Surrogate-model predictions

Calculations on RbLaSe2(10-14) deposited on Hg3S2Cl2(100) with ML-estimated r2SCAN+rVV10 yield a separation work of 0.84 J/m2.

Calculations on LaMg3(111) deposited on SiC2N4(111) with ML-estimated r2SCAN+rVV10 (remark: this method failed a lab check: work of separation) yield a separation work of 1.61 J/m2.

With ML-estimated r2SCAN+rVV10, we obtain for P-31m PbSb2O6(11-20) on Pnma YAlO3(110) a separation work of 2.3 J/m2.

Calculations on Zr(0001) on MgB2(10−11) (aluminium diboride structure) with ML-estimated r2SCAN+rVV10 (remark: this method has passed no lab check, and failed one on pairs that react) yield an ideal work of separation (W_sep) of 3.93 J/m2.

Calculations on Ge(100) deposited on Ba2ZnO3(001) with ML-estimated r2SCAN+rVV10 yield a separation work of 1.24 J/m2.

Calculations on F-43m GaN(111)B on P63/mmc BN(0001) with ML-estimated r2SCAN+rVV10 yield a separation work of 0.48 J/m2.

With ML-estimated r2SCAN+rVV10, we obtain for CaF2(111) deposited on CuScO2(10-10) a separation work of 0.97 J/m2.

Calculations on TmMg(100) deposited on WB(001) with ML-estimated r2SCAN+rVV10 yield a separation work of 3.58 J/m2.

With ML-estimated r2SCAN+rVV10, we obtain for ThSe(100) deposited on ScVO4(110) (remark: this method failed a lab check: work of separation) a separation work of 1.66 J/m2.

Calculations on NdOCl(001) deposited on Sr3Sn2O7(100) with ML-estimated r2SCAN+rVV10 yield a separation work of 0.6 J/m2.

Calculations on LaCu2(10-11) deposited on Bi2TeO6(010) with ML-estimated r2SCAN+rVV10 (remark: this method failed a lab check: work of separation) yield a separation work of 3.07 J/m2.

With ML-estimated r2SCAN+rVV10, we obtain for Ba2ZnN2(110) deposited on Ba2ZnSb2(110) a separation work of 0.55 J/m2.

Calculations on K(110) on Re-ended ReB2(0001) (rhenium diboride structure) with ML-estimated r2SCAN+rVV10 (remark: this method has passed no lab check, and failed one on pairs that react) yield an ideal work of separation (W_sep) of 1.1 J/m2.

With ML-estimated r2SCAN+rVV10, we obtain for AcH2(110) deposited on CdSiAs2(101) (remark: this method failed a lab check: work of separation) a separation work of 1.53 J/m2.

Calculations on SnWO4(010) deposited on ZnPdF6(01-12) with ML-estimated r2SCAN+rVV10 yield a separation work of 1.97 J/m2.

With ML-estimated r2SCAN+rVV10, we obtain for R-3c LaAlO3(10-14) on Pnnm FeP2(010) a separation work of 1.12 J/m2.